# Values estimated by a neural network (not simulated directly)

ZnWO4(010)–Zn(0001) interface; ML-r2SCAN+rVV10 (remark: this method failed a lab check); interfacial work of separation: 0.50 J m-2
Pb(001) on MgTiO3(0001) (ilmenite structure); ML-r2SCAN+rVV10 (remark: this method failed a lab check); interfacial work of separation: 0.50 J m-2
Ru(0001) on TaN-ended Ta2N(11−21) (ε-Fe2N structure); ML-r2SCAN+rVV10 (remark: this method failed a lab check); interfacial work of separation: 4.96 J m-2
Li2SiO3(100)–Os(0001) interface; ML-r2SCAN+rVV10 (remark: this method failed a lab check); interfacial work of separation: 0.57 J m-2
IrO2(110)–Ca(001) interface; ML-r2SCAN+rVV10 (remark: this method failed a lab check); interfacial work of separation: 4.03 J m-2
Ta2O5(111)–Fe(110) interface; ML-r2SCAN+rVV10 (remark: this method failed a lab check); interfacial work of separation: 1.63 J m-2
BeAl2O4(100)–Mg(0001) interface; ML-r2SCAN+rVV10 (remark: this method failed a lab check); interfacial work of separation: 1.41 J m-2
WSi2(101)–Cd(0001) interface; ML-r2SCAN+rVV10 (remark: this method failed a lab check); interfacial work of separation: 1.52 J m-2
NiAl(110) on TiO2(001) (anatase structure); ML-r2SCAN+rVV10 (remark: this method failed a lab check); interfacial work of separation: 1.16 J m-2
CuZn(110) on ZrO2(210) (polar orthorhombic hafnia structure); ML-r2SCAN+rVV10 (remark: this method failed a lab check); interfacial work of separation: 1.03 J m-2
Ti2N(111)–Ir(111) interface; ML-r2SCAN+rVV10 (remark: this method failed a lab check); interfacial work of separation: 4.45 J m-2
LaGaO3(120)–Co(0001) interface; ML-r2SCAN+rVV10 (remark: this method failed a lab check); interfacial work of separation: 1.47 J m-2
TaB(101)–RuAl(110) interface; ML-r2SCAN+rVV10 (remark: this method failed a lab check); interfacial work of separation: 4.35 J m-2
BaWO4(001)–Pb(001) interface; ML-r2SCAN+rVV10 (remark: this method failed a lab check); interfacial work of separation: 0.30 J m-2
CeO2(111)–Na(110) interface; ML-r2SCAN+rVV10 (remark: this method failed a lab check); interfacial work of separation: 1.17 J m-2
Rh(111) on Zr-ended CaZrO3(010) (orthorhombic perovskite structure); ML-r2SCAN+rVV10 (remark: this method failed a lab check); interfacial work of separation: 1.70 J m-2
C49-structured TiSi2(010)–Ga(010) interface; ML-r2SCAN+rVV10 (remark: this method failed a lab check); interfacial work of separation: 2.11 J m-2
α-cristobalite-structured SiO2(101)–Cu(111) interface; ML-r2SCAN+rVV10 (remark: this method failed a lab check); interfacial work of separation: 0.31 J m-2
MgF2(110)–Rh(111) interface; ML-r2SCAN+rVV10 (remark: this method failed a lab check); interfacial work of separation: 0.64 J m-2
Ir(001) on LaB6(111) (calcium hexaboride structure); ML-r2SCAN+rVV10 (remark: this method failed a lab check); interfacial work of separation: 3.77 J m-2
Ag(111) on SrMoO4(001) (scheelite structure); ML-r2SCAN+rVV10 (remark: this method failed a lab check); interfacial work of separation: 0.50 J m-2
Ti-terminated Ti5Si3(0001)–Cu3Au(111) interface; ML-r2SCAN+rVV10 (remark: this method failed a lab check); interfacial work of separation: 3.11 J m-2
NaTaO3(010)–Pt3Sn(111) interface; ML-r2SCAN+rVV10 (remark: this method failed a lab check); interfacial work of separation: 0.67 J m-2
MoSi2(101)–Bi(0001) interface; ML-r2SCAN+rVV10 (remark: this method failed a lab check); interfacial work of separation: 0.98 J m-2
Bi(0001) on N-ended MoN(11−20) (δ-MoN structure); ML-r2SCAN+rVV10 (remark: this method failed a lab check); interfacial work of separation: 0.42 J m-2
Ta2B(101)–Ca(111) interface; ML-r2SCAN+rVV10 (remark: this method failed a lab check); interfacial work of separation: 2.28 J m-2
Mo2N(101)–Pb(111) interface; ML-r2SCAN+rVV10 (remark: this method failed a lab check); interfacial work of separation: 1.70 J m-2
Al(111) on S-ended Ti2SC(0001) (211 MAX structure); ML-r2SCAN+rVV10 (remark: this method failed a lab check); interfacial work of separation: 1.62 J m-2
ReB2(10−10)–Ag(111) interface; ML-r2SCAN+rVV10 (remark: this method failed a lab check); interfacial work of separation: 2.74 J m-2
B-terminated TaB2(0001)–Ni(111) interface; ML-r2SCAN+rVV10 (remark: this method failed a lab check); interfacial work of separation: 4.23 J m-2
BeO(11−20)–Au(001) interface; ML-r2SCAN+rVV10 (remark: this method failed a lab check); interfacial work of separation: 0.56 J m-2
CuPd(110) on V2C(111) (ζ-Fe2N structure); ML-r2SCAN+rVV10 (remark: this method failed a lab check); interfacial work of separation: 3.55 J m-2